Surrogate-model predictions

Formula  Symmetry  Case  Functional  Result
monoclinic HfO₂  No. 14  Co interstitial defect complexed with a N interstitial defect  ML-HSE06 hybrid DFT  binding energy (positive if they attract) (between neutral defects) 2.46 eV
3C-SiC  No. 216  Mn-on-C substitution complexed with a S-on-C substitution  ML-HSE06 hybrid DFT  binding energy (positive if they attract) (Mn_C(+1) + S_C(+2) → Mn_C–S_C(+3)) -0.69 eV